ML-r²SCAN predicts that GeWB2 (space group P1, no. 1) has an atomization energy per atom with SOC of 6.10 eV atom⁻¹.

ML-r²SCAN predicts that RhPt3Ge4 (rhodium platinum germanide) (space group Pm, no. 6) has an atomization energy per atom with SOC of 4.98 eV atom⁻¹.